ML-r2SCAN predicts that Hf5Sn3 on β-Ga2O3(001) has an interfacial energy γ of -2.7 J/m^2.
ML-r2SCAN predicts that Li on ZnO(000-1) has an interfacial energy γ of -6.7 J/m^2.
ML-r2SCAN predicts that PdCu on GaSb(110) has an interfacial energy γ of -0.3 J/m^2.
ML-r2SCAN gives HfB<sub>2</sub> on CdZnTe<sub>2</sub>(110) an interfacial energy γ of 1.9 J/m^2.
ML-r2SCAN gives HfMo2 on β-Ga2O3(-201) an interfacial energy γ of -2.8 J/m^2.
ML-r2SCAN predicts that ScNi<sub>2</sub>Ga on α-Ga<sub>2</sub>O<sub>3</sub>(0001) has an interfacial energy γ of -1.9 J/m^2.
ML-r2SCAN predicts that VRh<sub>3</sub> on InGaP<sub>2</sub>(110) has an interfacial energy γ of 0.0 J/m^2.
ML-r2SCAN gives ScCo on InP(100) an interfacial energy γ of -0.6 J/m^2.